Machine-learning estimates, not calculations

Compound & System & Functional & Defect-pair binding energy for Ga_Ti(0) + Sr_Ti(0) → Ga_Ti–Sr_Ti(0) [eV] \\
\hline
rutile TiO2 & Ga on Ti's site next to Sr on Ti's site & ML-HSE06 & 0.64 \\